Rough figures, taken from calculations and perturbed at random

approximate HSE06 predicts that a complex of O replacing a Se atom and a vacancy on the W site in 2H-WSe2 has a binding energy (Fermi level at mid-gap) of 0.28 eV.

approximate HSE06 gives the V_C-V_C complex in 4H-SiC a binding energy associated with v_C(0) + v_C(0) → v_C–v_C(0) of 1.49 eV.

approximate HSE06 predicts that Si on Zr's site next to interstitial H in monoclinic ZrO2 (P21/c) has a binding energy for all-neutral constituents of 0.9 eV.

approximate HSE06 predicts that the In_Hf-V_O complex in monoclinic HfO2 has a binding energy (positive if they attract) (In_Hf(-1) + v_O(0) → In_Hf–v_O(-1)) of 1.75 eV.

approximate HSE06 predicts that a lithium atom at an interstitial site beside silicon in place of one germanium atom in Ge-I has a binding energy (positive if they attract) (Fermi level at the valence band's top) of -0.07 eV.

approximate HSE06 gives Zn on the Ga site beside Ca substituting for Ga in beta-Ga2O3 (C2/m) a binding energy (attraction positive) for Ca_Ga(-1) + Zn_Ga(-1) → Ca_Ga–Zn_Ga(-2) of -0.16 eV.

approximate HSE06 gives an Al_Si substitution paired with titanium in place of one silicon atom in beta-Si3N4 (P63/m) a binding energy when E_F lies at the valence band's top of 0.04 eV.

approximate HSE06 predicts that a complex of tin substituting for silicon and an oxygen vacancy in quartz (SiO2) (P3221) has a binding energy with pair and constituents neutral of 2.1 eV.

approximate HSE06 predicts that the first-neighbour pair formed by one Ga atom in place of a host Al atom and Sc occupying one Al site in wurtzite AlN (P63mc) has a binding energy (positive if they attract) (Ga_Al(0) + Sc_Al(0) → Ga_Al–Sc_Al(0)) of -0.05 eV.

approximate HSE06 gives the nearest-neighbour configuration of O at a site normally held by As and the Si_Ga substitutional defect in zinc-blende GaAs a fixed-charge binding energy for O_As(+1) + Si_Ga(+1) → O_As–Si_Ga(+2) of 0.03 eV.

approximate HSE06 gives Ag on Zn's site next to a vacancy of Zn in wurtzite ZnO a binding energy with pair and constituents neutral of 0.56 eV.

approximate HSE06 predicts that the nearest-neighbour pair of the Au_Si substitutional defect and interstitial Li in silicon has a fixed-charge binding energy for Au_Si(-1) + Li_i(+1) + e⁻ → Au_Si–Li_i(-1) of 1.36 eV.

approximate HSE06 predicts that La on Hf's site next to Ta on Hf's site in HfZrO4 (Pc) (an ordered alloy) has a binding energy (positive if they attract) (La_Hf(-1) + Ta_Hf(0) → La_Hf–Ta_Hf(-1)) of -0.01 eV.

approximate HSE06 predicts that a complex of a N_O substitution and substitutional N on the O sublattice in cuprite (Cu2O) has a complex binding energy, N_O(0) + N_O(+1) → N_O–N_O(+1) of 0.35 eV.

approximate HSE06 gives F at a site normally held by O next to a single F atom replacing O in α-Al2O3 a complex binding energy for total charge 0 of 1.78 eV.

approximate HSE06 predicts that the first-neighbour pair formed by a single C atom replacing Ga and the Ga monovacancy in wurtzite GaN has a stabilization energy of the pair in C_Ga(+1) + v_Ga(-3) → C_Ga–v_Ga(-2) of 2.55 eV.

approximate HSE06 gives beryllium at a carbon site beside arsenic replacing a carbon atom in diamond a charge-neutral pair binding energy of 6.38 eV.

approximate HSE06 gives Sr on La's site next to a vacancy of La in A-type La2O3 (remark: Sr_La–v_La(+1) can rearrange into a lower defect; the host may rearrange around Sr_La–v_La(+1); a lower state of Sr_La–v_La(+1) may be missing; the host may rearrange around Sr_La(+1); the host may rearrange around v_La(0)) a binding energy when E_F lies at the host's own trapped hole's level of 1.55 eV.

approximate HSE06 predicts that the Si_Ga substitutional defect in the first coordination shell of F occupying one O site in crystalline InGaZnO4, with Ga and Zn ordered in rows has an energy gain upon F_O(+1) + Si_Ga(+1) → F_O–Si_Ga(+2) of -0.63 eV.

approximate HSE06 predicts that one C atom in place of a host O atom as a nearest neighbour of Al on the In sublattice in bixbyite In2O3 has a binding energy for all-neutral constituents of 0.42 eV.

approximate HSE06 gives the C_B-C_N complex in bulk hexagonal BN a binding energy (positive if they attract) (C_B(+1) + C_N(0) → C_B–C_N(+1)) of 0.93 eV.

approximate HSE06 gives a nearest-neighbor pair of the O vacancy and Hf at a Ge site in alpha-quartz GeO2 (P3121) a binding energy for all-neutral constituents of -0.59 eV.